Output of a DFT surrogate (not calculations)

Within ML-r2SCAN+rVV10, the (310) surface of CsIr5S8 (space group C2/m) is found to have a γ_surf of 0.92 J/m².
Within ML-r2SCAN, the Ca4Ga4HfSc7(2 1 1) surface (space group P-43m) is found to have a γ_surf of 1.05 J/m².